Machine-learning estimates, not calculations

At the surrogate r2SCAN+rVV10 level, aluminum(110) grown on potassium iodide (110) (remark: this method failed a lab check: work of separation) shows a work of separation of 0.32 J/m2.

According to surrogate r2SCAN+rVV10, cobalt monogermanide (001) grown on tin niobate (100) (remark: this method failed a lab check: work of separation) has a work of separation of 1.4 J/m2.

According to surrogate r2SCAN+rVV10, yttrium(0001) on ditantalum boride (101) (CuAl2 structure) (remark: this method has passed no lab check, and failed one on pairs that react) has a work of separation of 3.26 J/m2.

At the surrogate r2SCAN+rVV10 level, sodium(100) grown on zinc germanium arsenide (110) (remark: this method failed a lab check: work of separation) shows a work of separation of 1.27 J/m2.

According to surrogate r2SCAN+rVV10, cadmium(0001) grown on KNdTe2(10-11) (remark: this method failed a lab check: work of separation) has a work of separation of 0.35 J/m2.

At the surrogate r2SCAN+rVV10 level, Cu3Au(111) on BaSO4(100) (baryte structure) (remark: this method failed a lab check: a work of adhesion's change between two substrates) shows a work of separation of 0.51 J/m2.

At the surrogate r2SCAN+rVV10 level, cubic tantalum nitride (100) grown on LaAsTe(101) (remark: this method failed a lab check: work of separation) shows a work of separation of 1.03 J/m2.

According to surrogate r2SCAN+rVV10, NdMg2(111) grown on titanium nitride (100) has a work of separation of 1.64 J/m2.